{"compound": "monoclinic Cl4CoRbTl", "space_group": "P21/m, No. 11", "method": "ML-r2SCAN+U+rVV10", "electron effective mass [m₀]": 26.2}
{"compound": "rhombohedral BrHSnTe", "space_group": "R3m, No. 160", "method": "ML-r2SCAN+rVV10", "electron effective mass [m₀]": 0.32}
{"compound": "monoclinic B4Co2K2O11Pb", "space_group": "P21/c, No. 14", "method": "ML-r2SCAN+U", "electron effective mass [m₀]": 13.3}
{"compound": "RbScBeS3", "space_group": "Cmcm", "method": "ML-r2SCAN+rVV10", "electron effective mass [m₀]": 0.83}
{"compound": "rhombohedral KNaO7S2", "space_group": "R-3m, No. 166", "method": "ML-r2SCAN+rVV10", "electron effective mass [m₀]": 0.58}
{"compound": "Ta11O18", "space_group": "P1", "method": "ML-r2SCAN+U", "electron effective mass [m₀]": 4.6}
{"compound": "monoclinic Gd2O9Ti3", "space_group": "P21, No. 4", "method": "ML-DFT-r2SCAN", "electron effective mass [m₀]": 2.59}
{"compound": "tetragonal BGaGe3Li2Se10", "space_group": "I41md, No. 109", "method": "ML-DFT-r2SCAN", "electron effective mass [m₀]": 0.94}
{"compound": "trigonal GaGd8Lu7O24", "space_group": "P-3, No. 147", "method": "ML-DFT-r2SCAN", "electron effective mass [m₀]": 1.00}
{"compound": "monoclinic C10H4Br4N2", "space_group": "Cc, No. 9", "method": "ML-r2SCAN+rVV10", "electron effective mass [m₀]": 4.7}
{"compound": "CaV2(As2O7)2", "space_group": "P-1", "method": "ML-r2SCAN+U", "electron effective mass [m₀]": 11.9}
{"compound": "monoclinic As3GaGeMg", "space_group": "Cc, No. 9", "method": "ML-r2SCAN+rVV10", "electron effective mass [m₀]": 0.108}
{"compound": "Cs5NbO4F2", "space_group": "Amm2", "method": "ML-r2SCAN+rVV10", "electron effective mass [m₀]": 0.57}
{"compound": "monoclinic BiGe12H16NO2S", "space_group": "P21, No. 4", "method": "ML-r2SCAN+rVV10", "electron effective mass [m₀]": 0.99}
{"compound": "Ba2Ag3NbS6", "space_group": "C2/c", "method": "ML-DFT-r2SCAN", "electron effective mass [m₀]": 1.49}
{"compound": "TaOBr3", "space_group": "P21/m", "method": "ML-DFT-r2SCAN", "electron effective mass [m₀]": 2.43}